Properties predicted by machine learning for materials that may not exist (not first-principles results)

[ML-r²SCAN] a-YW (atomic ratio Y:W = 69:31) (remark: a learned potential made the glass): mass density ρ_m = 7.27 g/cm3
[ML-r2SCAN+rVV10] melt-quenched amorphous Al–Zr–Hf–La–O (13.8 at.% Al, 9.5 at.% Zr, 8.7 at.% Hf, 4.4 at.% La and 63.6 at.% O) (remark: a learned potential made the glass): mass density ρ_m = 5.93 g/cm3